crystal & symmetry & functional & remark & result \\
\hline
BaS$_2$SeZr & P4/mmm, #123 & ML-r2SCAN and r2SCAN+rVV10 & - & static dielectric constant κ 87 \\
Co3Ag & Fm-3m & ML-DFT (PBEsol) & - & ρ(300 K) 4.45 μΩ cm \\
Ga$_2$O$_{17}$Ru$_3$SiZn$_6$ & P$\bar{1}$, #2 & ML-HSE06 hybrid DFT & - & ion-clamped dielectric constant 4.67 \\
ordered GaSb$_{0.75}$P$_{0.25}$ & P$\bar{4}$3m, #215 & ML-HSE06, on the structure from r2SCAN+rVV10 & - & ε$_∞$ (HSE06) 13.1 \\
BeCaN$_4$O$_4$Si$_4$ & P1, #1 & ML-r2SCAN meta-GGA & - & static dielectric constant κ 9.6 \\
Sr2SiSe4 & P21/c & ML-r2SCAN+rVV10 & without LO-TO splitting & top zone-centre optical mode 446 cm^-1 \\
BaMgZnBi$_2$ intermetallic & Cmc2$_1$, #36 & ML-r2SCAN+rVV10 & - & hole effective mass m$_h$* 0.254 mₑ \\
Nb$_2$NiB$_2$ (niobium nickel boride) & P4/mnc, #128 & ML-DFT (PBEsol) & - & shear modulus 172 GPa \\
monolayer MoSe2 on PtTe2 & - & ML-r2SCAN+rVV10 & - & unrelaxed W$_{sep}$ 0.28 J m-2 \\
InVO$_3$ (indium vanadium oxide) & Pcca, #54 & ML-r2SCAN+U & without LO-TO splitting & top zone-centre optical mode 780 cm^-1 \\
amorphous La60Al32B8 oxynitride with 50% N & - & ML-r2SCAN+rVV10 & a learned potential made the glass & E$_{form}$ -2.43 eV atom⁻¹ \\
Zn(0001) on MgTiO3(0001) (ilmenite structure) & - & ML-r2SCAN+rVV10 with HSE06 band edges & - & n-SBH 1.73 eV \\